ML-estimated modulus of rigidity (Ca0.53Sr0.47Fe2As2): 33.7 GPa
ML-estimated modulus of rigidity (Ge3Se2): 21.3 GPa
ML-estimated modulus of rigidity (BeGd2O4): 64 GPa
ML-estimated modulus of rigidity (Cr2C): 124 GPa
ML-estimated modulus of rigidity (CoSi0.7P0.3): 104 GPa
ML-estimated modulus of rigidity (RbZrAgTe3): 15.2 GPa
ML-estimated modulus of rigidity (Ag2SrP4O12): 22.5 GPa